# Learned estimates of DFT results for materials that may not exist (not simulated directly)

1. a-SiNH (atomic ratio Si:N:H = 49:21:30, 2.031 g/cm3): ML-r²SCAN+rVV10 (remark: a learned potential made the glass) formation energy -0.27 eV/atom
2. amorphous zirconium lanthanum oxynitride (Zr0.79La0.21O1.498N0.264): ML-r²SCAN+rVV10 (remark: a learned potential made the glass) formation energy -3.37 eV/atom
3. amorphous Bi41Y31Al28 oxide: ML-r²SCAN+rVV10 (remark: a learned potential made the glass) formation energy -2.67 eV/atom
4. a-W0.51Hf0.27Ba0.22O2.29: ML-r²SCAN+rVV10 (remark: a learned potential made the glass) formation energy -2.84 eV/atom
5. amorphous Si38W34B28 oxide: ML-r²SCAN+rVV10 (remark: a learned potential made the glass) formation energy -2.51 eV/atom
6. amorphous tin zinc indium oxide (Zn/(Sn+Zn+In) = 0.42, In/(Sn+Zn+In) = 0.15): ML-r²SCAN+rVV10 (remark: a learned potential made the glass) formation energy -1.70 eV/atom
7. a-Se0.39Te0.32Si0.15Sn0.14: ML-r²SCAN+rVV10 (remark: a learned potential made the glass) formation energy -0.21 eV/atom
8. a-SiTeOx (Si:Te = 82:18): ML-r²SCAN+rVV10 (remark: a learned potential made the glass) formation energy -2.63 eV/atom
9. amorphous Ni91Si9 oxide: ML-r²SCAN+rVV10 (remark: a learned potential made the glass) formation energy -1.59 eV/atom
10. amorphous Pb64Nb23Bi13 oxide: ML-r²SCAN+rVV10 (remark: a learned potential made the glass) formation energy -1.81 eV/atom
11. amorphous Ta76Sn24 oxide: ML-r²SCAN+rVV10 (remark: a learned potential made the glass) formation energy -2.76 eV/atom
12. amorphous silicon lanthanum oxynitride (Si0.85La0.15O0.32N1.07): ML-r²SCAN+rVV10 (remark: a learned potential made the glass) formation energy -1.60 eV/atom
13. a-Sn0.75Si0.13W0.12O2.12: ML-r²SCAN+rVV10 (remark: a learned potential made the glass) formation energy -1.92 eV/atom
14. amorphous Fe70Zn22B8: ML-DFT-r2SCAN (remark: a learned potential made the glass) formation energy 0.10 eV/atom
15. amorphous Zn0.54Ni0.46 alloy: ML-DFT-r2SCAN (remark: a learned potential made the glass) formation energy -0.11 eV/atom
16. a-Ge0.39Zn0.36Ga0.25O1.52: ML-r²SCAN+rVV10 (remark: a learned potential made the glass) formation energy -1.76 eV/atom
17. amorphous Zr40Bi33Se16S11: ML-r²SCAN+rVV10 (remark: a learned potential made the glass) formation energy -0.68 eV/atom
18. a-SiTiOx (Si:Ti = 86:14): ML-r²SCAN+rVV10 (remark: a learned potential made the glass) formation energy -3.01 eV/atom
19. a-W0.66Y0.24Si0.1O2.54: ML-r²SCAN+rVV10 (remark: a learned potential made the glass) formation energy -2.63 eV/atom
20. amorphous N63B37 oxide: ML-r²SCAN+rVV10 (remark: a learned potential made the glass) formation energy -1.52 eV/atom
21. amorphous Al76Hf24 oxynitride with 11% N: ML-r²SCAN+rVV10 (remark: a learned potential made the glass) formation energy -3.12 eV/atom
22. amorphous Ni0.72Ta0.15In0.07Si0.06 alloy: ML-DFT-r2SCAN (remark: a learned potential made the glass) formation energy -0.15 eV/atom
23. a-Al0.52Ca0.48O1.26: ML-r²SCAN+rVV10 (remark: a learned potential made the glass) formation energy -3.27 eV/atom
24. amorphous Ba0.52Ti0.48 alloy: ML-DFT-r2SCAN (remark: a learned potential made the glass) formation energy 0.12 eV/atom